Within ML-r2SCAN on a learned potential's paths, Mn migration by the interstitial mechanism in Mn10Cd5Sn5Se8S12 [P21/m] (charge: 1, path: the easiest) is found to have an E_mig of 0.99 eV.
Se migration by the vacancy mechanism in TiSe2 [P-3m1] (path: the easiest) was studied in ML-r2SCAN+rVV10 on a learned potential's paths, where its E_mig equals 1.34 eV.
Migration of the aluminum vacancy in hafnium niobium aluminum carbide Hf3Nb2Al3C4 [C2/c, #15] (path: the easiest) was studied in ML-r2SCAN on a learned potential's paths, where its E_mig equals 0.80 eV.
Migration of the oxygen vacancy in lanthanum scandium aluminum oxide La3Sc2AlO9 [P-1, #2] (ion charge: -2, path: the easiest) was studied in ML-r2SCAN on a learned potential's paths, where its E_mig equals 0.52 eV.
Migration of the silver vacancy in Ag2CdSnSe2S2 [C2, #5] (ion charge: 1, path: the easiest) was studied in ML-r2SCAN on a learned potential's paths, where its E_mig equals 0.52 eV.
Migration of the lanthanum vacancy in Pb-Sn-La compound Pb3SnLa4 [Pmmn, #59] (ion charge: -2, path: the easiest) was studied in ML-r2SCAN+rVV10 on a learned potential's paths, where its E_mig equals 1.16 eV.
Within ML-HSE06 on a learned potential's paths, migration of the chlorine interstitial in sodium thallium chloride Na3TlCl4 [Pm-3m, #221] (ion charge: -1, path: the easiest) is found to have an E_mig of 0.21 eV.
C migration by the vacancy mechanism in AuCAs [P-1] (path: the easiest) was studied in ML-r2SCAN on a learned potential's paths, where its E_mig equals 1.96 eV.
Migration of the calcium vacancy in calcium lanthanum selenide Ca2LaSe [P4/nmm, #129] (ion charge: 3, path: the easiest) was studied in ML-r2SCAN+rVV10 on a learned potential's paths, where its E_mig equals 0.53 eV.
Migration of the aluminum vacancy in Mg-Zn-Al compound MgZnAl3 [P21/m, #11] (path: the easiest) was studied in ML-r2SCAN on a learned potential's paths, where its E_mig equals 0.53 eV.
Migration of the germanium vacancy in MnGe2Se4 [Ama2, #40] (ion charge: 2, path: the easiest) was studied in ML-r2SCAN on a learned potential's paths, where its E_mig equals 0.85 eV.
Within ML-r2SCAN on a learned potential's paths, migration of the copper interstitial in copper cobalt selenide Cu3CoSe4 [I-42m, #121] (path: the easiest) is found to have an E_mig of 0.15 eV.